Crystal & Space group & Method & Unscreened plasma frequency [eV] \\
\hline
ZrRhZnAl & F-43m, cubic & ML-DFT-r2SCAN & 1.7 \\